Q: What does ML-DFT-r2SCAN give for Zn₀.₅₉Ta₀.₄₁O₁.₆₁ glass (remark: a learned potential made the glass)?
A: The static dielectric constant is 16.6.

Task: estimate the ML-DFT-r2SCAN result for amorphous Si43Y30Hf27 oxynitride with 24% N (remark: a learned potential made the glass).
Answer: static dielectric constant 13.6

Q: What does ML-DFT-r2SCAN give for Te₀.₅₃Zn₀.₂₁Mg₀.₁₈Zr₀.₀₈O₁.₆₁ glass (remark: a learned potential made the glass)?
A: The static dielectric constant is 16.3.

Q: What does ML-DFT-r2SCAN give for amorphous Hf44Zr29B27 oxide (remark: a learned potential made the glass)?
A: The static dielectric constant is 16.4.

Task: estimate the ML-DFT-r2SCAN result for amorphous Si52N23C15H10 at 2.429 g/cm³ (remark: a learned potential made the glass).
Answer: static dielectric constant 11.0

Task: estimate the ML-DFT-r2SCAN result for Hf₀.₆₉Ga₀.₁₇Li₀.₁₄O₁.₇ glass (remark: a learned potential made the glass).
Answer: static dielectric constant 17.0

Q: What does ML-DFT-r2SCAN give for P₀.₈₃B₀.₁₇O₂.₃₃ glass (remark: a learned potential made the glass)?
A: The static dielectric constant is 4.95.

Q: What does ML-DFT-r2SCAN give for amorphous Sb58Ga26Zn16 oxide (remark: a learned potential made the glass)?
A: The static dielectric constant is 13.8.

Q: What does ML-DFT-r2SCAN give for amorphous As4Ga96 (remark: a learned potential made the glass)?
A: The static dielectric constant is 18.9.

Task: estimate the ML-DFT-r2SCAN result for amorphous Si61In32Li7 oxide (remark: a learned potential made the glass).
Answer: static dielectric constant 7.34

Task: estimate the ML-DFT-r2SCAN result for Zn₀.₅₉Pb₀.₂₄Ti₀.₁₁Si₀.₀₆O₁.₁₇ glass (remark: a learned potential made the glass).
Answer: static dielectric constant 16.5

Q: What does ML-DFT-r2SCAN give for Zr₀.₆Si₀.₃₂Y₀.₀₈O₁.₉₆ glass (remark: a learned potential made the glass)?
A: The static dielectric constant is 15.2.

Q: What does ML-DFT-r2SCAN give for Sn₀.₄₂In₀.₃Bi₀.₂Ge₀.₀₈O₁.₇₅ glass (remark: a learned potential made the glass)?
A: The static dielectric constant is 16.9.

Task: estimate the ML-DFT-r2SCAN result for amorphous Si38Nb31Ga16Ge15 oxide (remark: a learned potential made the glass).
Answer: static dielectric constant 8.0

Task: estimate the ML-DFT-r2SCAN result for aluminum hafnium silicon oxynitride glass (Al₀.₄Hf₀.₃₈Si₀.₂₂O₀.₉₁₉N₀.₅₈₇) (remark: a learned potential made the glass).
Answer: static dielectric constant 13.5

Q: What does ML-DFT-r2SCAN give for Te₀.₃₇S₀.₃₁Sb₀.₁₉In₀.₁₃ glass (remark: a learned potential made the glass)?
A: The static dielectric constant is 30.8.